UVAg<sub>4</sub>P<sub>2</sub>O<sub>11</sub> (P4<sub>2</sub>/nmc, No. 137); ML-hybrid DFT (HSE06); ion-clamped dielectric constant 3.99
TaReO<sub>6</sub> (P2<sub>1</sub>/m, No. 11); ML-r2SCAN+rVV10; estimated E<sub>gap</sub> 1.99 eV
C<sub>24</sub>H<sub>31</sub>BN<sub>9</sub>Tl (R3m, No. 160); ML-r2SCAN+rVV10; CBM effective mass 5.0 m₀
MoB/O-terminated diamond(001) Schottky junction; ML-DFT (r2SCAN); areal energy density of the interface -0.93 J/m^2
Mg2MnWN4 (P-1); ML-DFT (LDA); estimated E<sub>gap</sub> 0.05 eV
CPO<sub>3</sub> (Pca2<sub>1</sub>, No. 29); ML-DFT (r2SCAN); bulk modulus 17.6 GPa
Ba<sub>3</sub>Ca<sub>5</sub>La<sub>14</sub>Si<sub>7</sub>Ni<sub>7</sub> (P3m1, No. 156); ML-DFT (r2SCAN); plasma frequency ω<sub>p</sub> 1.26 eV
RbNaOs<sub>2</sub>O<sub>8</sub> (C2/m, No. 12), (001)-oriented surface; ML-DFT (r2SCAN); γ<sub>surf</sub> 0.17 J/m^2